These calculated values have been blurred a little, so none is exact.

We report the approximate r2SCAN with HSE06 band edges hole barrier for ScPt3 on AlGaN2(0001) (remark: this method failed its lab check) as about 1.69 eV.
With the approximate HSE06 functional, the transition level above valence band (+2/+1) for a pair made of an O monovacancy and Zr replacing Hf in Hf1 O2 (Pca21, no. 29) works out to 4.21 eV.
The migration barrier (in all three dimensions) that approximate r2SCAN assigns to migration of the F interstitial in zinc blende BAs (F-43m, no. 216, -1 charge state) is about 1.1 eV.
Approximate HSE06 | a pair made of S replacing N and C replacing B in c-BN (remark: C_B–S_N(-2) can rearrange into a lower defect; C_B–S_N(-2) has rearranged away from the named sites; C_B–S_N can rearrange into a lower defect) | binding energy (positive if they attract) (Fermi level at the conduction band's bottom) | about 1.93 eV
Our approximate HSE06 estimate of the binding energy (positive if they attract) (between neutral defects) for a pair made of an O monovacancy and Mg replacing Al in alpha-Al2O3 is about 4.5 eV.
At the approximate HSE06 (Ansatz, on a learned potential's structure, mesh ang: 24) level, the segregation energy per defect for the vacancy-containing Mo Σ9(221) GB (host atom missing from the site with large free volume) is -0.6 eV.
With the approximate r2SCAN functional, the unrelaxed work of separation for crystalline IrV in contact with amorphous HfSiO4, with 7 interfacial O atoms per nm² (remark: a learned potential made the glass) works out to 1.51 J/m².
In this work, the segregation energy at the deepest site for Au alloyed with Cr (T = 800 K) at the approximate r2SCAN level is about -0.1 eV.
